ML estimates.

At the ML-DFT-r2SCAN level, Sr3Sc4O9 (space group R-3) (at 300 K) shows an isotopically pure lattice thermal conductivity of 3.2 W/(m K). At the ML-DFT-r2SCAN level, a dilute Ag solute in Nb (space group Im-3m) shows a heat of solution from its element of 0.7 eV.